Task: estimate the ML-r2SCAN+rVV10 result for amorphous Te63W37 oxide (remark: a learned potential made the glass).
Answer: E 46.3 GPa